| Compound | Space group | System | Method | Remark | Result |
|---|---|---|---|---|---|
| Pr2YS5 | Pnma, No. 62 | - | ML-r²SCAN | - | effective mass (holes) 1.07 m0 |
| Y2RhPtAl4 | Amm2, No. 38 | - | ML-r²SCAN | - | predicted energy gap 0.00 eV |
| FeGeS2 | P2_1/c, No. 14 | - | ML-r2SCAN+rVV10 | - | effective mass (holes) 2.80 m0 |
| SrAu2O4 | P3m1 | N on O's site | ML-r2SCAN with HSE06 band edges | further charges may be stable | (1+/0) level relative to the valence band maximum 0.30 eV |